Surrogate-model predictions

Compound	Method	Remark	Work of separation [J/m^2]
tetragonal VNi3(101) on top of body-centered cubic V(110)	ML-r2SCAN+rVV10	-	5.26
B2 LiTl(110) on top of cubic CsPbF3(110)	ML-r2SCAN+rVV10	this method failed a lab check: work of separation	0.73
I4/mcm V5Si3(101) on Pm-3m RuAl(100)	ML-r2SCAN+rVV10	-	5.67
hexagonal AuSn(10-10) on top of trigonal SiTe2(0001)	ML-r2SCAN+rVV10	-	0.63
Pnma IrSi(101) on Fm-3m Rb2Se(110)	ML-r2SCAN+rVV10	this method failed a lab check: work of separation	0.93
hexagonal Hf(10-11) on top of hexagonal Dy(10-11)	ML-r2SCAN+rVV10	-	2.7
1T-PtTe2(0001) on top of cubic Tl2PtCl6(111)	ML-r2SCAN+rVV10	this method failed a lab check: work of separation	0.38
R-3m Ti8C5(0001) on P63mc AlN(0001)B	ML-r2SCAN+rVV10	this method failed a lab check: work of separation	5.95
tetragonal ZnCN2(100) on top of hexagonal BeO(10-10)	ML-r2SCAN+rVV10	-	0.69
cubic HfB12(100) on top of orthorhombic Ag2BaSnSe4(001)	ML-r2SCAN+rVV10	this method failed a lab check: work of separation	1.59
cubic CsF(100) on top of cubic CsH(100)	ML-r2SCAN+rVV10	-	0.17
monoclinic ScTaO4(010) on top of trigonal SrSb2O6(11-20)	ML-r2SCAN+rVV10	-	1.95
I4/mcm Hf2Si(001) on Im-3m W(100)	ML-r2SCAN+rVV10	-	6.04
P6422 TaSi2(10-10) on Fm-3m K2PdCl6(110)	ML-r2SCAN+rVV10	this method failed a lab check: work of separation	2.04
inverse perovskite Ti3InN(100) on top of tetragonal Nb5Te4(110)	ML-r2SCAN+rVV10	-	1.6
orthorhombic WTe2(001) on top of half-Heusler HoNiSb(110)	ML-r2SCAN+rVV10	this method failed a lab check: work of separation	0.85
cubic VH2(110) on top of cubic LaPd3(100)	ML-r2SCAN+rVV10	-	2.96
hexagonal MoP(10-10) on top of rhombohedral Y2C(10-14)	ML-r2SCAN+rVV10	-	3.1
Im-3m Ta(110) on Ibam Ti6Ge5(011)	ML-r2SCAN+rVV10	-	3.69
hexagonal Re(0001) on top of face-centered cubic Rh(100)	ML-r2SCAN+rVV10	-	5.37
Pnma Nb2C(201) on Pnnm NiSb2(010)	ML-r2SCAN+rVV10	-	2.53
rhombohedral RbTmO2(10-14) on top of orthorhombic TlF(001)	ML-r2SCAN+rVV10	-	0.59
layered LiNbO2(0001) on top of palmierite-type Sr3V2O8(0001)	ML-r2SCAN+rVV10	-	1.98
trigonal Ta2C(0001) on top of W5Si3-type V5Si3(110)	ML-r2SCAN+rVV10	-	4.93
hexagonal LaGa2(10-11) on top of cubic LaMg(100)	ML-r2SCAN+rVV10	-	1.84
tetragonal Ni3P(110) on top of cubic SrZrO3(100)	ML-r2SCAN+rVV10	this method failed a lab check: work of separation	1.51
orthorhombic LaGaO3(110) on top of wurtzite-derived Mg2PN3(100)	ML-r2SCAN+rVV10	-	1.7
tetragonal TaRu(110) on top of cubic Mo3Si(100)	ML-r2SCAN+rVV10	-	4.97
tetragonal K2PdCl4(111) on top of trigonal CaMg2Sb2(0001)	ML-r2SCAN+rVV10	-	0.49
tetragonal TaP(101) on top of tetragonal Hf3Si2(111)	ML-r2SCAN+rVV10	-	3.91
CrSi2-type TaGe2(0001) on top of trigonal MgBr2(0001)	ML-r2SCAN+rVV10	this method failed a lab check: work of separation	0.36
hexagonal Ho(10-10) on top of cubic MgS(100)	ML-r2SCAN+rVV10	this method failed a lab check: work of separation	1.14